Estimated by a model fitted to DFT

When Cd on Al's site next to Ti on Al's site in α-Al2O3 is calculated with ML-predicted HSE06 (remark: shallow levels aren't counted), the location of ε(+2/+1) above the valence band edge is 0.13 eV.